Properties predicted by machine learning for possibly hypothetical materials

Ca1 Gd2 O4 [Pnma] was studied in ML-r2SCAN, where its low-frequency dielectric constant equals 27.5.

As2 O3 Y4 [P-3m1] was studied in ML-HSE06, where its estimated E_g equals 0.90 eV.